At the ML-r²SCAN+U and HSE06 level, La4Mn2V6FeO24 in P212121 shows an electronic permittivity of 4.29.
At the ML-r²SCAN level, Cu2CdSiSbSe3 in Cm, #8 shows an electronic permittivity of 11.2.
According to ML-HSE06, Si3BiMo2HO9 in P1, #1 has an electronic permittivity of 3.89.
According to ML-HSE06, FrPt2S3 in R-3m, #166 has an electronic permittivity of 6.53.
According to ML-r²SCAN, Rb2TeH6 in Fm-3m, #225 has an electronic permittivity by r2SCAN of 2.64.
According to ML-HSE06, LiInS2 in P3m1, #156 has an electronic permittivity of 5.10.
At the ML-HSE06, on the structure from r²SCAN level, La2Cu2O5 in Pnma shows an electronic permittivity of 4.75.
According to ML-HSE06, ZnGa2Se4 in Pn-3m, #224 has an electronic permittivity of 6.44.
At the ML-HSE06 level, AuSbP2F12 in P21/c shows an electronic permittivity of 2.06.
At the ML-HSE06 level, K2MgSiO4 in I-4, #82 shows an electronic permittivity of 2.43.
According to ML-r²SCAN, In3GaO6 in Cmc2_1, #36 has an electronic permittivity of 4.48.
At the ML-HSEsol level, Ba5ZnSbC2O6F5 in P4/nmm, #129 shows an electronic permittivity of 3.16.
At the ML-r²SCANh level, K2Ta3AgO4F10 in P6_3/m, #176 shows an electronic permittivity of 2.56.
At the ML-r²SCAN+U and HSE06 level, SrCaMn4O16 in C2/m, #12 shows an electronic permittivity of 3.63.
According to ML-r²SCAN and r²SCAN+rVV10, Ba3LaGaS6 in P-31m, #162 has an electronic permittivity of 5.40.
At the ML-r²SCAN and r²SCAN+rVV10 level, C14H8S4 in Cc shows an electronic permittivity of 3.81.
According to ML-HSE06, WSb2O6 in P-1, #2 has an electronic permittivity of 5.14.
According to ML-r²SCAN, CdGa2S4 in I-4, #82 has an electronic permittivity of 5.30.
At the ML-r²SCAN0 level, Ni2SiO4 in I4/mmm shows an electronic permittivity of 3.78.
At the ML-r²SCAN and r²SCAN+rVV10 level, Bi2Te3 in Fmm2, #42 shows an electronic permittivity of 23.5.
At the ML-r²SCAN level, Rb2Te2S in Pnma, #62 shows an electronic permittivity by r2SCAN of 5.81.
At the ML-r²SCAN level, VOF3 in Imm2, #44 shows an electronic permittivity by r2SCAN of 2.70.
According to ML-HSE06, MgCrO4 in Pnma has an electronic permittivity of 3.35.
According to ML-HSE06, In2Hf8O19 in P-4m2 has an electronic permittivity of 4.42.